Estimated by a model fitted to DFT

When a face-centered cubic gold(100)/cubic MgRh$_{2}$O$_{4}$(110) junction is calculated with surrogate r²SCAN+rVV10 (remark: this method failed a lab check: work of separation), the ideal work of separation (W$_{sep}$) is 2 J/m².

We ran surrogate r²SCAN+rVV10 on lanthanum(001) on a niobium pentoxide (110) (B-type pentoxide structure) substrate (remark: this method failed a lab check: a work of adhesion's change between two substrates) and found that its separation work is 2.7 J/m².

We ran surrogate r²SCAN+rVV10 on a cubic aluminum phosphide (110)/tetragonal zinc fluoride (101) junction and found that its ideal work of separation (W$_{sep}$) is 1.5 J/m².

We ran surrogate r²SCAN+rVV10 on Fm-3m ZrB12(110) on P-3m1 BaMg2As2(10-11) (remark: this method failed a lab check: work of separation) and found that its ideal work of separation (W$_{sep}$) is 1.7 J/m².

We ran surrogate r²SCAN+rVV10 on a face-centered cubic rhodium(100)/CuAu-I-type platinum manganese (110) junction and found that its ideal work of separation (W$_{sep}$) is 4.5 J/m².

We ran surrogate r²SCAN+rVV10 on Pm-3m LuPd(100) on Fm-3m Tl2PtCl6(110) (remark: this method failed a lab check: work of separation) and found that its ideal work of separation (W$_{sep}$) is 2.5 J/m².

When a cubic Laves phase YRh$_{2}$(111)/trigonal tellurium(10$\bar{1}$0) junction is calculated with surrogate r²SCAN+rVV10 (remark: this method failed a lab check: work of separation), the ideal work of separation (W$_{sep}$) is 2.8 J/m².

When an orthorhombic yttrium monosilicide (001)/orthorhombic Cu$_{3}$Sn(021) junction is calculated with surrogate r²SCAN+rVV10, the ideal work of separation (W$_{sep}$) is 2.1 J/m².

When a hexagonal cobalt(10$\bar{1}$0)/matlockite-type neodymium oxychloride (001) junction is calculated with surrogate r²SCAN+rVV10 (remark: this method failed a lab check: work of separation), the ideal work of separation (W$_{sep}$) is 0.6 J/m².

When R-3m Bi(0001) on R-3m Sr3P2O8(0001) is calculated with surrogate r²SCAN+rVV10 (remark: this method failed a lab check: work of separation), the ideal work of separation (W$_{sep}$) is 0.3 J/m².

When a rhombohedral nickel chloride (0001)/hexagonal aluminum nitride (10$\bar{1}$0) junction is calculated with surrogate r²SCAN+rVV10, the ideal work of separation (W$_{sep}$) is 0.4 J/m².

We ran surrogate r²SCAN+rVV10 on a tetragonal niobium arsenide (101)/hexagonal thulium(0001) junction and found that its ideal work of separation (W$_{sep}$) is 3.8 J/m².

We ran surrogate r²SCAN+rVV10 on Ni(001) on InTaO4(−111) (wolframite structure) (remark: this method failed a lab check: a work of adhesion's change between two substrates) and found that its separation work is 1.8 J/m².

When a hexagonal Ru$_{7}$B$_{3}$(11$\bar{2}$0)/tetragonal tin dioxide (110) junction is calculated with surrogate r²SCAN+rVV10 (remark: this method failed a lab check: work of separation), the ideal work of separation (W$_{sep}$) is 2 J/m².

When a body-centered cubic molybdenum(110)/orthorhombic tin monosulfide (100) junction is calculated with surrogate r²SCAN+rVV10 (remark: this method failed a lab check: work of separation), the ideal work of separation (W$_{sep}$) is 2.2 J/m².

When a tetragonal titanium trialuminide (112)/B2 NdZn(110) junction is calculated with surrogate r²SCAN+rVV10, the ideal work of separation (W$_{sep}$) is 2.4 J/m².

We ran surrogate r²SCAN+rVV10 on a hexagonal Ta$_{4}$AlC$_{3}$(0001)/hexagonal Zr$_{5}$Si$_{3}$(0001) junction and found that its ideal work of separation (W$_{sep}$) is 4.5 J/m².

We ran surrogate r²SCAN+rVV10 on a trigonal Ti$_{6}$O(10$\bar{1}$0)/CrB-type tantalum monoboride (010) junction and found that its ideal work of separation (W$_{sep}$) is 4.9 J/m².

When a tetragonal V$_{8}$N(110)/cubic lead sulfide (110) junction is calculated with surrogate r²SCAN+rVV10 (remark: this method failed a lab check: work of separation), the ideal work of separation (W$_{sep}$) is 2.7 J/m².

We ran surrogate r²SCAN+rVV10 on a cubic CoGa(111)/monoclinic CuAl(001) junction and found that its ideal work of separation (W$_{sep}$) is 3.8 J/m².

We ran surrogate r²SCAN+rVV10 on Im-3m Mo(110) on Pm-3m ZrRu(110) and found that its ideal work of separation (W$_{sep}$) is 5.3 J/m².

When an antifluorite sodium oxide (111)/rhombohedral Ba$_{2}$NF(01$\bar{1}$2) junction is calculated with surrogate r²SCAN+rVV10, the ideal work of separation (W$_{sep}$) is 0.8 J/m².

When a cubic cobalt disilicide (110)/cubic niobium nitride (100) junction is calculated with surrogate r²SCAN+rVV10, the ideal work of separation (W$_{sep}$) is 2.4 J/m².

We ran surrogate r²SCAN+rVV10 on titanium(0001) on a magnesium oxide (110) (rock salt structure) substrate (remark: this method failed a lab check: a work of adhesion's change between two substrates) and found that its separation work is 2.8 J/m².